compound, theory, remark, result
amorphous Bi0.29Te0.24Se0.47, ML-r²SCAN, a learned potential made the glass, dielectric constant κ (static) 30.3
amorphous Ge0.04Te0.49Se0.47, ML-r²SCAN+rVV10, a learned potential made the glass, density (d) 5.11 g/cc
I41/amd MoB(001) on Fddd TiSi2(111), ML-r²SCAN+rVV10, this method failed a lab check, work of interfacial separation 3.05 J/m^2
ML SnSe2/Cu (100), ML-r²SCAN+rVV10, -, work of separation without relaxation 3.07 J/m^2